Machine-learning estimates, not calculations

R-3m MgB9N(0001) on F-43m CdTe(111)B was studied in estimated r²SCAN+rVV10, where its ideal work of separation (W_sep) equals 0.8 J/m^2. Fm-3m DyH2 (111) on a P4_2/m PdS (101) substrate was studied in estimated r²SCAN+rVV10 (remark: this method failed a lab check: work of separation), where its ideal work of separation (W_sep) equals 2.1 J/m^2.